Machine-learning estimates, not calculations

We ran ML-r2SCAN+rVV10 on P63/mmc Tc(10-11) on F-43m ZnS(100) (remark: this method failed a lab check: work of separation) and found that its work of separation is 2.7 J m-2.

When DyH<sub>2</sub>(110) (Fm-3m) grown on LaMg(100) (Pm-3m) is calculated with ML-r2SCAN+rVV10, the work of separation is 1.4 J m-2.

When Al(110) (Fm-3m) grown on BaCu<sub>4</sub>S<sub>3</sub>(011) (Cmcm) is calculated with ML-r2SCAN+rVV10 (remark: this method failed a lab check: work of separation), the work of separation is 1.3 J m-2.

We ran ML-r2SCAN+rVV10 on ScSi(010) (Cmcm) grown on MnSe(100) (Fm-3m) (remark: this method failed a lab check: work of separation) and found that its work of separation is 1.9 J m-2.

We ran ML-r2SCAN+rVV10 on Pm-3m ScRh3(100) on P-421c Pd4Se(100) and found that its work of separation is 4.1 J m-2.

We ran ML-r2SCAN+rVV10 on Fm-3m Ag(100) on I4/mcm CuAl2(101) and found that its work of separation is 2.2 J m-2.

When LaPd<sub>3</sub>(110) (Pm-3m) grown on CuInTe<sub>2</sub>(110) (I-42d) is calculated with ML-r2SCAN+rVV10 (remark: this method failed a lab check: work of separation), the work of separation is 2 J m-2.

When LaYO<sub>3</sub>(001) (Pnma) grown on BaZrO<sub>3</sub>(110) (Pm-3m) is calculated with ML-r2SCAN+rVV10, the work of separation is 2.7 J m-2.

We ran ML-r2SCAN+rVV10 on LuRh<sub>2</sub>(100) (Fd-3m) grown on LiGa(111) (Fd-3m) and found that its work of separation is 2.7 J m-2.

When B(01-12) (R-3m) grown on Na<sub>2</sub>Te(110) (Fm-3m) is calculated with ML-r2SCAN+rVV10, the work of separation is 0.8 J m-2.

When Fm-3m Pt(111) on Pnma NiSi(111) is calculated with ML-r2SCAN+rVV10, the work of separation is 4.6 J m-2.

We ran ML-r2SCAN+rVV10 on Sc<sub>2</sub>O<sub>3</sub>(100) (Ia-3) grown on SnSe(010) (Cmcm) and found that its work of separation is 0.8 J m-2.